These calculated values have been blurred a little, so none is exact

approximate HSE06 run on orthorhombic Si2N2O, V_N-H_i complex (remark: v_N–H_i(0) can rearrange into a lower defect; v_N–H_i can rearrange into a lower defect) finished: transition level below conduction band (+2/0) = 3.87 eV
approximate HSE06 run on monoclinic HfO2 (space group P21/c), complex of substitutional Sr on the Hf sublattice and a Sr_Hf substitution (remark: the host may rearrange around Sr_Hf–Sr_Hf(0); the host may rearrange around Sr_Hf–Sr_Hf(-2)) finished: E_C − ε(0/-2) = 4.38 eV
approximate HSE06 run on β-Si3N4, C on the N site next to Mg at a Si site (remark: C_N–Mg_Si can rearrange into a lower defect) finished: energy of the -2/-3 transition below the conduction band bottom = 1.99 eV
approximate HSE06 run on rock-salt MgO, nearest-neighbor pair of an O vacancy and a vacancy on the O site finished: transition level below conduction band (+1/0) = 2.47 eV
approximate HSE06 run on HfZrO4 (space group Pc), Si at a site normally held by Hf directly beside the Si_Hf substitutional defect, an ordered alloy finished: +1/0 thermodynamic level below the CBM = 4.78 eV
approximate HSE06 run on α-quartz SiO2, substitutional Ge on the Si site as a nearest neighbour of substitutional Mg on the Si site (remark: the host may rearrange around Ge_Si–Mg_Si(+1)) finished: depth of the +1/0 level below the CBM = 6.2 eV
approximate HSE06 run on InGaZnO4 (space group P2/m), complex of a single H interstitial and interstitial H at nearest-neighbour separation, an ordered alloy (remark: at or just beyond a band edge in HSE06) finished: ε(+2/0) measured down from the conduction band edge = 0.58 eV
approximate HSE06 run on hafnon, HfSiO4, first-neighbour pair formed by one F atom in place of a host O atom and a single H interstitial finished: CBM-referenced depth of ε(+2/0) = 3.27 eV
approximate HSE06 run on sphalerite ZnTe, nearest-neighbor pair of interstitial H and Cl replacing a Te atom (remark: the host may rearrange around Cl_Te–H_i(-2); at or just beyond a band edge in HSE06) finished: energy of the 0/-2 transition below the conduction band bottom = -0.22 eV
approximate HSE06 run on beta-Ga2O3 (space group C2/m), Cl_O-Ti_Ga complex finished: CBM-referenced depth of ε(+2/+1) = 1.47 eV